# Learned estimates of DFT results for materials that may not exist (not simulated directly)

Calculations on a neutral vacant copper site in cubic AlCu3 (Pm-3m, #221) (Cu-rich) with ML-r2SCAN yield a formation enthalpy of 0.95 eV.
With ML-HSE06, we obtain for monoclinic As3Cl2I3In2Zn4 (P21, #4) an estimated band gap of 2.00 eV.
With ML-r2SCAN, we obtain for monoclinic Cu3FeGa3Rh5 (C2/m, #12) a bare plasma frequency ω_pl of 3.53 eV.
With ML-r²SCAN+rVV10, we obtain for monoclinic S5SiSn3 (Pc, #7) a heat of formation of -0.57 eV atom⁻¹.